## amorphous Hf<sub>21.13</sub>Al<sub>11.27</sub>Ti<sub>2.11</sub>Zr<sub>0.7</sub>O<sub>64.79</sub>
ML-r²SCAN results
remark: a learned potential made the glass
ε(0): 16.5

## amorphous La<sub>20.1</sub>Ti<sub>13.4</sub>Al<sub>3.7</sub>O<sub>62.7</sub>
ML-r²SCAN results
remark: a learned potential made the glass
ε(0): 22.7

## amorphous Ge52Se28S20
ML-r²SCAN results
remark: a learned potential made the glass
ε(0): 19.8

## amorphous Pb<sub>32.7</sub>Hf<sub>11.5</sub>O<sub>55.8</sub>
ML-r²SCAN results
remark: a learned potential made the glass
ε(0): 20.8

## amorphous Sr<sub>29.4</sub>La<sub>13.5</sub>Mg<sub>3.7</sub>O<sub>53.4</sub>
ML-r²SCAN results
remark: a learned potential made the glass
ε(0): 16.9

## amorphous Sn<sub>20.7</sub>Zr<sub>9.3</sub>Si<sub>3.3</sub>O<sub>66.7</sub>
ML-r²SCAN results
remark: a learned potential made the glass
ε(0): 15.2

## amorphous Ge57As7Se36
ML-r²SCAN results
remark: a learned potential made the glass
ε(0): 21.3

## amorphous Te<sub>28.1</sub>Ba<sub>7.9</sub>O<sub>64</sub>
ML-r²SCAN results
remark: a learned potential made the glass
ε(0): 18.6

## amorphous Hf86Al9Pb5 oxynitride with 30% N
ML-r²SCAN results
remark: a learned potential made the glass
ε(0): 22.1

## amorphous Si80Y20 oxynitride with 39% N
ML-r²SCAN results
remark: a learned potential made the glass
ε(0): 8.7

## amorphous germanium-silicon (93 at.% Ge and 7 at.% Si)
ML-r²SCAN results
remark: a learned potential made the glass
ε(0): 21.8

## amorphous Si<sub>29.1</sub>Ca<sub>6.4</sub>O<sub>64.5</sub>
ML-r²SCAN results
remark: a learned potential made the glass
ε(0): 5.41

## amorphous Ti27In26Sn25Mg22 oxide
ML-r²SCAN results
remark: a learned potential made the glass
ε(0): 17.1

## amorphous Hf91Ti9 oxynitride with 77% N
ML-r²SCAN results
remark: a learned potential made the glass
ε(0): 26.9

## amorphous La<sub>15.4</sub>Nb<sub>10.4</sub>Al<sub>10</sub>O<sub>64.2</sub>
ML-r²SCAN results
remark: a learned potential made the glass
ε(0): 19.6

## amorphous In<sub>32.4</sub>W<sub>3.8</sub>Mg<sub>1.9</sub>O<sub>61.9</sub>
ML-r²SCAN results
remark: a learned potential made the glass
ε(0): 17.2

## amorphous Al40Si39B12Ge9 oxide
ML-r²SCAN results
remark: a learned potential made the glass
ε(0): 5.34

## amorphous Si<sub>32.9</sub>Ca<sub>4.9</sub>O<sub>45.4</sub>N<sub>16.8</sub>
ML-r²SCAN results
remark: a learned potential made the glass
ε(0): 6.34

## amorphous P<sub>23.5</sub>Al<sub>7</sub>O<sub>69.4</sub>
ML-r²SCAN results
remark: a learned potential made the glass
ε(0): 4.53

## amorphous Ga<sub>20.2</sub>Si<sub>13.1</sub>B<sub>4.1</sub>O<sub>62.6</sub>
ML-r²SCAN results
remark: a learned potential made the glass
ε(0): 7.09

## amorphous Hf<sub>23.5</sub>Al<sub>7.3</sub>Si<sub>3.8</sub>O<sub>65.5</sub>
ML-r²SCAN results
remark: a learned potential made the glass
ε(0): 14.9

## amorphous Sn<sub>27.6</sub>Al<sub>5.9</sub>In<sub>1</sub>O<sub>65.5</sub>
ML-r²SCAN results
remark: a learned potential made the glass
ε(0): 13.9

## amorphous H55Ga13C22N10 at 1.831 g/cm³
ML-r²SCAN results
remark: a learned potential made the glass
ε(0): 5.77

## amorphous Si<sub>27.3</sub>Sr<sub>9.1</sub>O<sub>63.6</sub>
ML-r²SCAN results
remark: a learned potential made the glass
ε(0): 6.39

## amorphous Ta<sub>22.1</sub>Ba<sub>11.4</sub>O<sub>66.6</sub>
ML-r²SCAN results
remark: a learned potential made the glass
ε(0): 15.2

## amorphous germanium-tellurium-sulfur (48 at.% Ge, 26 at.% Te and 26 at.% S)
ML-r²SCAN results
remark: a learned potential made the glass
ε(0): 24.5

## amorphous Hf<sub>15.5</sub>Lu<sub>11.3</sub>Ti<sub>8.5</sub>O<sub>64.8</sub>
ML-r²SCAN results
remark: a learned potential made the glass
ε(0): 19.4

## amorphous La<sub>18.6</sub>Ti<sub>10.2</sub>Lu<sub>9.1</sub>O<sub>62</sub>
ML-r²SCAN results
remark: a learned potential made the glass
ε(0): 21.9

## amorphous Zr<sub>18.2</sub>Al<sub>11.7</sub>Hf<sub>6.1</sub>La<sub>4.4</sub>O<sub>33.4</sub>N<sub>26.2</sub>
ML-r²SCAN results
remark: a learned potential made the glass
ε(0): 22.4

## amorphous Ge17Se62Te21
ML-r²SCAN results
remark: a learned potential made the glass
ε(0): 12.1

## amorphous Zr54Ni19Mg18Hf9 oxide
ML-r²SCAN results
remark: a learned potential made the glass
ε(0): 20.2

## amorphous aluminum-selenium-sulfur (49 at.% Al, 26 at.% Se and 25 at.% S)
ML-r²SCAN results
remark: a learned potential made the glass
ε(0): 9.4